Estimates, from a fitted model

Columns: ML-estimated forbidden gap [electron volts]; ML-estimated modulus of compression [gigapascals]; ML-estimated melting temperature [K]; ML-estimated linear thermal expansion coefficient [10⁻⁶/K]
TmV₂BO₈ = 3.3, 130, 1601, 5.0
Rb₂AgAsS₃.₈₄Se₀.₁₆ (space group #2) = 2.1, 19.6, 830, 27.4
Te₂MoS₆ = 1.5, 22.9, 747, 19.8
K₃VSe₄ = 1.8, 17.7, 978, 32.1
Li₀.₄K₁.₆O₂ = 3.0, 38.6, 882, 29.9
Ge₀.₉In₂Li₂S₆Si₀.₁ = 3.4, 33.6, 1140, 10.5
Zn₀.₉₆Hg₀.₀₄S = 3.3, 76, 1797, 6.8
Cu₃Sb₅.₇Bi₀.₃S₁₀I = 1.2, 34.5, 844, 14.0
Lu₀.₇Pr₀.₃VO₄ = 3.5, 129, 1963, 4.3
Be₀.₅Mn₁.₅GeS₄ = 2.2, 52, 1258, 10.9
Zr₀.₀₂Ti₀.₉₈O₂ = 3.2, 206, 2045, 7.0
GaS₀.₉₇Se₀.₀₃ = 2.6, 32.5, 1248, 9.8
In₀.₉₈TePb₀.₀₂ = 0.45, 30.4, 933, 22.3
InGa(NaTe2)2 = 1.4, 21.9, 1013, 23.8
Cl₇Fe₂Rb₃ = 3.2, 20.7, 802, 27.7
Cs₂Se₂Mo₂O₁₁ = 3.4, 31.3, 913, 25.3